Surrogate-model predictions

Calculations on As on O's site next to Cl on O's site in β-Ga2O3 with ML-predicted HSE06 yield a reaction energy gain for As_O(+3) + Cl_O(+1) → As_O–Cl_O(+4) of -0.62 eV.

Calculations on interstitial K beside a S atom occupying an O site in wurtzite ZnO (P63mc) with ML-estimated HSE06 yield a binding energy (positive if they attract) (S_O(0) + K_i(+1) → S_O–K_i(+1)) of 0.09 eV.

Calculations on Mn interstitial in the +2 charge state in Si (Fd-3m) (diamond-cubic) with ML-r2SCAN yield a hopping barrier for long-range diffusion of 0.84 eV.

Calculations on Au interstitial carrying total charge +1 in ZrO2 (P21/c) (monoclinic) with ML-estimated r2SCAN yield a kinetic barrier to long-range diffusion of 2.33 eV.